Estimated by a model fitted to DFT

formula & theory & remark & ideal work of separation [J m-2] \\
\hline
NbRh₃(111) on monoclinic MoO₂(100) & ML-r2SCAN+rVV10 & - & 2.74 \\
P-31m Ta2N(11-2-1) on Im-3m Ta(100) & ML-r2SCAN+rVV10 & - & 4.26 \\
R-3m CuFeO2(01-12) on F-43m ScNiBi(100) & ML-r2SCAN+rVV10 & - & 1.49 \\
hexagonal La(0001) on HfIr₃(111) & ML-r2SCAN+rVV10 & - & 3.78 \\
NbRu(111) on hexagonal BN(0001) & ML-r2SCAN+rVV10 & this method failed a lab check: work of separation & 0.68 \\
W(110) on OsB2(110) (ruthenium diboride structure) & ML-r2SCAN+rVV10 & this method has passed no lab check, and failed one on pairs that react & 5.23 \\
YAg(110) on Zr₂Se(110) & ML-r2SCAN+rVV10 & - & 2.15 \\
Ir(100) on PtSb(101̄1) & ML-r2SCAN+rVV10 & - & 3.26 \\
P4/mmm CuAu(110) on R-3m KSmS2(0001) & ML-r2SCAN+rVV10 & this method failed a lab check: work of separation & 0.35 \\
TiAl(110) on CaCl₂(100) & ML-r2SCAN+rVV10 & this method failed a lab check: work of separation & 0.58 \\
P6/mmm YCu5(10-10) on P63mc CdS(10-10) & ML-r2SCAN+rVV10 & this method failed a lab check: work of separation & 1.69 \\
TaSe₃(001) on hexagonal NbN(101̄2) & ML-r2SCAN+rVV10 & - & 2.45 \\
PbS(100) on CaO₂H₂(0001) & ML-r2SCAN+rVV10 & - & 0.33 \\
PtSi(100) on CdGeAs₂(100) & ML-r2SCAN+rVV10 & this method failed a lab check: work of separation & 1.85 \\
Ag₃PO₄(110) on Pb₂ZrTiO₆(100) [perovskite (110)] & ML-r2SCAN+rVV10 & - & 1.38 \\
cubic ZnS(110) on Cu₃TaS₄(110) & ML-r2SCAN+rVV10 & - & 0.8 \\
Pnma Cr3C(001) on Cmcm CrB(111) & ML-r2SCAN+rVV10 & - & 6.2 \\
TiAl(101) on trigonal GeO₂(101̄1) & ML-r2SCAN+rVV10 & this method failed a lab check: work of separation & 2.71 \\
CaTe(100) on LiC(011) & ML-r2SCAN+rVV10 & - & 0.48 \\
Al₃Sc(111)/ZrSiO₄(100) (zircon structure) interface & ML-r2SCAN+rVV10 & this method failed a lab check: a work of adhesion's change between two substrates & 1.09 \\
ZrTe₂(0001) on InPS₄(100) & ML-r2SCAN+rVV10 & this method failed a lab check: work of separation & 0.17 \\
Sr₂Si(100) on ZnO(101̄0) & ML-r2SCAN+rVV10 & - & 1.64 \\
Mo₃Ge(100) on MgCN₂(011̄2) & ML-r2SCAN+rVV10 & this method failed a lab check: work of separation & 1.26 \\
ScPd₃(110) on Ga₂Se₃(010) & ML-r2SCAN+rVV10 & this method failed a lab check: work of separation & 2.05 \\
Fm-3m LaH2(110) on Cmcm Zr3AlN(001) & ML-r2SCAN+rVV10 & - & 1.4 \\
CaTi₂O₄(001) on FePt(001) & ML-r2SCAN+rVV10 & - & 2.75 \\
Ta₄N₅(100) on BAsO₄(100) & ML-r2SCAN+rVV10 & this method failed a lab check: work of separation & 3.33 \\
Pd(110) on TiH₂(101) & ML-r2SCAN+rVV10 & - & 3.49 \\
Pm-3n V3Ge(110) on Pm-3m SrTiO3(110) & ML-r2SCAN+rVV10 & this method failed a lab check: work of separation & 2.57 \\
Nb₂GaC(0001) on Y₅Si₃(0001) & ML-r2SCAN+rVV10 & - & 3.42 \\
Ag(110) on AgGaS₂(101) & ML-r2SCAN+rVV10 & this method failed a lab check: work of separation & 1.25 \\
W₅Si₃(110) on Ag₂SO₄(011) & ML-r2SCAN+rVV10 & this method failed a lab check: work of separation & 2.01 \\